Surrogate-model predictions

crystal & theory & remark & result \\
\hline
R32 Ni₃Se₂(112̄0) with a P3̄m1 Ag₂F(011̄1) overlayer & estimated r2SCAN+rVV10 & - & work of separation per unit area 1.86 J m-2 \\
R3̄c ScBO₃(101̄4) with a Pnma InSbS₃(001) overlayer & estimated r2SCAN+rVV10 & - & work of separation per unit area 0.43 J m-2 \\
V(110) bonded to C(111) (diamond structure) & estimated r2SCAN+rVV10 & this method failed its lab check & interface separation energy 3.45 J m-2 \\
P6₃/mmc GaSe(0001) with a Pm3̄m ScPd₃(111) overlayer & estimated r2SCAN+rVV10 & this method failed a lab check: work of separation & work of separation per unit area 0.95 J m-2 \\
R3m ZrCl₂(0001) with a P6₃/mmc Nd(0001) overlayer & estimated r2SCAN+rVV10 & this method failed a lab check: work of separation & work of separation per unit area 0.79 J m-2 \\
Pm3̄m ScPt₃(100) with a P6₃/mmc Co(101̄0) overlayer & estimated r2SCAN+rVV10 & - & work of separation per unit area 3.85 J m-2 \\
Fd-3m LuRh2(110) on Fd-3m HfMo2(110) & estimated r2SCAN+rVV10 & - & work of separation per unit area 5.71 J m-2 \\
P6₃/mmc Mg(101̄0) with a C2/c Pd₅B₂(100) overlayer & estimated r2SCAN+rVV10 & - & work of separation per unit area 3.02 J m-2 \\
Fm3̄m Na₂Se(111) with a Pnma PbBi₂S₄(001) overlayer & estimated r2SCAN+rVV10 & - & work of separation per unit area 0.35 J m-2 \\
P6₃/mmc BN(0001) with a P6₃mc Ru₇B₃(0001) overlayer & estimated r2SCAN+rVV10 & this method failed a lab check: work of separation & work of separation per unit area 1.08 J m-2 \\
Im3̄m Nb(110) with a Fm3̄m NbN(100) overlayer & estimated r2SCAN+rVV10 & - & work of separation per unit area 3.34 J m-2 \\
R3̄m NaScO₂(101̄4) with a P4/mmm FePd(101) overlayer & estimated r2SCAN+rVV10 & this method failed a lab check: work of separation & work of separation per unit area 0.79 J m-2 \\
P4/nmm LaCuOS(102) with a Pnnm InS(010) overlayer & estimated r2SCAN+rVV10 & - & work of separation per unit area 0.73 J m-2 \\
I4₁/amd Sn(100) with a P6̄m2 MoP(101̄1) overlayer & estimated r2SCAN+rVV10 & - & work of separation per unit area 2.22 J m-2 \\
Fm-3m HfO2(110) on Pa-3 MgSe2(110) & estimated r2SCAN+rVV10 & - & work of separation per unit area 1.34 J m-2 \\
P6₃mc CdS(101̄0) with a Fm3̄m Th(111) overlayer & estimated r2SCAN+rVV10 & this method failed a lab check: work of separation & work of separation per unit area 1.5 J m-2 \\